Calculated results with some random noise added

2H-WS2 [P63/mmc], Cl substituting for S paired with a V_S vacancy by approximate HSE06 -> binding energy (positive if they attract) (Cl_S(+1) + v_S(-1) → Cl_S–v_S(0)) 0.36 eV
cuprite Cu2O, Cl atom occupying an O site paired with a V_O vacancy by approximate HSE06 -> binding energy (positive if they attract) (Cl_O(0) + v_O(0) → Cl_O–v_O(0)) 0.27 eV
beta-Ga2O3, Ga vacancy beside F on the O site by approximate HSE06 (remark: the host may rearrange around v_Ga(-2); v_Ga can rearrange into a lower defect) -> fixed-charge binding energy for F_O(+1) + v_Ga(-2) → F_O–v_Ga(-1) 2.32 eV
zinc-blende InP, P monovacancy and one C atom in place of a host P atom on neighbouring sites by approximate HSE06 -> pair binding energy at total charge 0 0.53 eV
diamond cubic Si [Fd-3m], S on Si's site next to interstitial F by approximate HSE06 -> equilibrium binding energy at the conduction band's bottom 1.2 eV
HfZrO4 [Pc], V_Zr vacancy next to a H_i interstitial, an ordered alloy by approximate HSE06 (remark: the host may rearrange around v_Zr–H_i(0); the host may rearrange around v_Zr(-1); v_Zr can rearrange into a lower defect) -> binding energy of the complex formed via v_Zr(-1) + H_i(+1) → v_Zr–H_i(0) 1.38 eV
α-quartz SiO2, complex of H at an interstitial site and the As-on-Si substitution at nearest-neighbour separation by approximate HSE06 (remark: As_Si–H_i(+2) is lower with its parts further apart) -> binding energy of the complex formed via As_Si(+1) + H_i(+1) → As_Si–H_i(+2) -1.28 eV
bulk hexagonal BN, complex of B substituting for N and a single H interstitial at nearest-neighbour separation by approximate HSE06 -> energy lowering upon pairing, B_N(0) + H_i(-1) → B_N–H_i(-1) 2.84 eV
θ-Al2O3, nearest-neighbour pair of a single N atom replacing O and a vacancy on the Al sublattice by approximate HSE06 (remark: N_O–v_Al can rearrange into a lower defect) -> binding energy for N_O(+1) + v_Al(0) → N_O–v_Al(+1) 4.53 eV
o-HfO2 [Pca21], substitutional F on the O sublattice next to N on the O site by approximate HSE06 -> binding energy (positive if they attract) (F_O(-1) + N_O(-1) → F_O–N_O(-2)) 0.31 eV
hafnon, HfSiO4, substitutional B on the Si sublattice next to La replacing a Hf atom by approximate HSE06 (remark: the host may rearrange around B_Si–La_Hf(+1)) -> fixed-charge binding energy (q = +1) 1.4 eV
zinc-blende GaAs, first-neighbour pair formed by one Mg atom in place of a host Ga atom and one H atom in an interstitial position by approximate HSE06 -> binding energy associated with Mg_Ga(-1) + H_i(+1) → Mg_Ga–H_i(0) 0.33 eV
4H-SiC, complex of an interstitial O atom and S at a site normally held by C at nearest-neighbour separation by approximate HSE06 -> pair binding energy (S_C(+2) + O_i(-2) → S_C–O_i(0)) 2.28 eV
wurtzite AlN, one Sc atom in place of a host Al atom and the H_i defect on neighbouring sites by approximate HSE06 -> energy released by the reaction Sc_Al(0) + H_i(+1) → Sc_Al–H_i(+1) 0.47 eV
β-Si3N4 [P63/m], V_Si-H_i complex by approximate HSE06 (remark: v_Si can rearrange into a lower defect) -> binding energy (Fermi level at mid-gap) 4.11 eV
monoclinic ZrO2, Zr monovacancy with Hf at a site normally held by Zr as its nearest neighbour by approximate HSE06 (remark: Hf_Zr–v_Zr can rearrange into a lower defect; v_Zr can rearrange into a lower defect) -> Fermi-level-dependent binding energy at the conduction band's bottom 0.07 eV